Values estimated by a neural network for possibly hypothetical materials.

Q: What does ML-r2SCAN give for orthorhombic Co2Ir3La8NiPd4 [P222]?
A: The shear elastic modulus is 23.7 GPa.

Task: estimate the ML-r²SCAN with HSE06 band edges result for Ho_{Pt} in tetragonal PtSe [P42/mbc] (remark: further charges may be stable; 4f levels left out).
Answer: ε(0/1+) − E_v 1.23 eV

Task: estimate the ML-r2SCAN result for the (21-34) surface of Ca2Y2Ti2AlBiO12 [R3].
Answer: E_vac − E_VBM 5.50 eV

Q: What does ML-r2SCAN give for monoclinic Ag14GaMg2Ni7Ti8(001) surface [P2/m]?
A: The γ_surf is 0.89 J/m².